Estimates, from a fitted model

Columns: ML-estimated elastic constant C11 [GPa]; ML-estimated highest optical mode frequency [cm⁻¹]; ML-estimated melting point [K]; ML-estimated formation enthalpy [eV/atom]; ML-estimated elastic modulus [GPa]
ZnIn is 71 130 470 -0.04 30
Al0.88Ag0.12 is 126 320 910 -0.06 90
NiCaO2 is 242 570 2100 -2.24 190
LaB2 is 278 640 2200 -0.55 240
Co5.45Mo7.55 is 375 330 1700 -0.02 290
FePO3 is 179 1100 1300 -2.12 110
K2AgSbCl6 is 35.1 290 630 -1.42 20
PF4.95H0.05 is 13.1 1200 190 -2.71 13
LaAgGe2Ru2Au3 is 178 250 1300 -0.34 110
LiCeF4 is 122 480 1300 -4.02 90
AgSe (Pm-3m, cubic) is 54 190 860 -0.09 32
Sr0.53Cu0.47IF is 51 330 880 -2.17 34
Eu2TiSiGe is 121 340 1600 -0.76 100
V0.6Co2.4 is 269 280 1500 -0.08 240
Ti0.25Ni1.75 is 264 300 1600 -0.24 220
Ti0.71Zr0.29 is 148 220 1700 -0.03 100
Fe0.59Mn0.41 is 164 310 1500 -0.03 190
Be5Pd is 293 760 1800 -0.32 260
Er0.05Ne0.95 is 4.12 1100 48 -1.63 6.2
Ti0.94Rh0.06B1.97 (P6/mmm) is 638 890 3300 -1.06 558
Rb2AgSbBr6 is 38.5 190 750 -1.19 22
PdTe0.83Bi0.17 is 132 190 1100 -0.39 71
RuN is 461 520 1800 0.08 300
Sb0.9P0.1 is 95 220 780 -0.02 60
GeO8Sr6 is 172 550 2100 -2.93 140
Al0.75N0.25 is 210 580 1300 -0.53 160
Mo4.37Re0.63Si3 is 426 490 2300 -0.38 330
Zr5Si4 is 273 420 2500 -1.00 230
MgMnZnNiGe4O12 is 235 840 1500 -2.05 160